ML estimates for known or invented materials (not first-principles results)

[ML-r2SCAN meta-GGA] La₂CuNbBi (P6₃/mmc, no. 194): B = 64 GPa
[ML-r2SCAN meta-GGA] UPTe (I4/mmm, no. 139): elastic tensor component C12 = 47 GPa
[ML-r2SCAN meta-GGA] Al₈AgGa₂ (C2/m, no. 12): ρ0λ product = 8.5 ×10⁻¹⁶ Ω m²
[ML-r²SCAN + spin-orbit coupling] SrBiO₃Br (Pnma, no. 62): valence-band spin splitting = 0.00 meV